Machine-learning estimates, not calculations

elemental silicon-I, Ag–Ti complex (Ag_Si–Ti_Si)
functional: surrogate HSE
binding energy E_b (positive means attraction) for (Ag_Si–Ti_Si)^0 from Ag_Si^0 + Ti_Si^0: 0.71 eV

4H-carborundum in P63mc, hexagonal, O–Sc complex (O_C–Sc_Si)
functional: ML-estimated HSE
binding energy E_b (positive means attraction) for (O_C–Sc_Si)^0 from O_C^+ + Sc_Si^-: 2 eV

wurtzite gallium mononitride, Y–vacancy complex (Y_Ga–V_N)
functional: estimated HSE
binding energy E_b (positive means attraction) for (Y_Ga–V_N)^0 from Y_Ga^0 + V_N^0: 0.85 eV

monoclinic hafnium(IV) oxide, Hf–N complex (Hf_O–N_O)
functional: ML-HSE
binding energy E_b (positive means attraction) for (Hf_O–N_O)^3- from Hf_O^2- + N_O^-: -0.06 eV